Learned estimates of DFT results for real and hypothetical materials:

According to ML-r2SCAN, Ir2Ru2Ca (I4/mmm, no. 139) has an ε2 at 0.5 eV excluding the intraband (Drude) term of 61.
At the ML-r2SCAN level, Sn3Mg4YCa2 (P-4m2, no. 115) shows a ħω_p (intraband, unscreened) of 2.95 eV.
According to ML-r2SCAN with HSE06 band edges, a S_Zn center in Zn2CdS3 (Fdd2, no. 43) (growth conditions giving the lowest defect formation energy) (remark: further charges may be stable) has a ΔEf(q = +2) with the Fermi energy at the VBM of 1.07 eV.
At the ML-r2SCAN + spin-orbit coupling level, C12H4F6 (C2/c) shows an energy separation of the spin-split conduction bands of 0.0 meV.
According to ML-r2SCAN+rVV10, Ga2Cs2HIO4 (C2/c, no. 15) (at T = 300 K) has a median mean free path of heat-carrying phonons of 8.4 nm.
At the ML-r2SCAN+rVV10 level, Pa-3 MgTe2 (100) on a Fm-3m Ag (111) substrate shows a minimum interfacial distance of 2.70 Å.
At the ML-r2SCAN level, HfLa2O4 (Cmce, no. 64) (at T = 300 K) shows a 4ph percentage of the scattering rate of heat-carrying modes of 7.8.
At the ML-r2SCAN+U level, VSc2MgO6 (P1, no. 1) shows an energy separation to the next valence band of the same spin of 1.607 eV.